Predictions of a model fitted to DFT for real and hypothetical materials (not calculations):

ML-DFT-r2SCAN run on Zn6Pt3Ca2 (C2/m, no. 12) finished: imaginary part of the dielectric constant due to interband transitions at 1.5 eV = 23.8